Surrogate-model predictions

Task: estimate the ML-r2SCAN+rVV10 result for the Ta(111) (Im$\bar{3}$m)/Rb$_2$O(111) (Fm$\bar{3}$m) interface (remark: this method failed a lab check: work of separation).
Answer: work of separation per unit area 2.08 J/m2

Q: What does ML-r2SCAN+rVV10 give for the Au(111) (Fm$\bar{3}$m)/MgMoN$_2$(0001) (P6$_3$/mmc) interface (remark: this method failed a lab check: work of separation)?
A: The work of separation per unit area is 2.4 J/m2.

Q: What does ML-r2SCAN+rVV10 give for the Pd(100) (Fm$\bar{3}$m)/Bi$_2$SiO$_5$(100) (Cmc2$_1$) interface (remark: this method failed a lab check: work of separation)?
A: The work of separation per unit area is 1.61 J/m2.

Q: What does ML-r2SCAN+rVV10 give for the Pd$_{13}$Te$_3$(111) (Fd$\bar{3}$m)/Be(10$\bar{1}$1) (P6$_3$/mmc) interface?
A: The work of separation per unit area is 3.73 J/m2.

Task: estimate the ML-r2SCAN+rVV10 result for Cmcm LaRh(010) on R-3m LiPb(10-11).
Answer: work of separation per unit area 1.44 J/m2

Q: What does ML-r2SCAN+rVV10 give for the ZrIr$_3$(111) (Pm$\bar{3}$m)/SrCaSi(001) (Pnma) interface (remark: this method failed a lab check: work of separation)?
A: The work of separation per unit area is 2.61 J/m2.

Q: What does ML-r2SCAN+rVV10 give for Pm-3m LaCd(111) on P212121 BaGeO3(001) (remark: this method failed a lab check: work of separation)?
A: The work of separation per unit area is 1.16 J/m2.

Task: estimate the ML-r2SCAN+rVV10 result for the AlSb(110) (F$\bar{4}$3m)/PbS(110) (Fm$\bar{3}$m) interface.
Answer: work of separation per unit area 1.15 J/m2

Task: estimate the ML-r2SCAN+rVV10 result for the SiC(111)A (F$\bar{4}$3m)/ZrO$_2$(111) (Fm$\bar{3}$m) interface.
Answer: work of separation per unit area 3.1 J/m2

Q: What does ML-r2SCAN+rVV10 give for the ZnAl$_2$Se$_4$(100) (I$\bar{4}$)/Ba$_2$ZrS$_4$(001) (I4/mmm) interface?
A: The work of separation per unit area is 0.23 J/m2.

Q: What does ML-r2SCAN+rVV10 give for Pnma Co2Si(100) on I4mm BaSrTi2O6(100) [perovskite (110)] (remark: this method failed a lab check: work of separation)?
A: The work of separation per unit area is 1.48 J/m2.

Task: estimate the ML-r2SCAN+rVV10 result for the YF$_3$(010) (Pnma)/SrSe(100) (Fm$\bar{3}$m) interface.
Answer: work of separation per unit area 0.5 J/m2